Values estimated by a neural network for possibly hypothetical materials:

ML-r²SCAN+rVV10 and PBEsol+U run on C16H14S4 (space group P21/c) finished: static k value = 4.44
ML-r2SCAN run on BaCuMg11 (space group C2/m) finished: formation energy from the elements = -0.02 eV per atom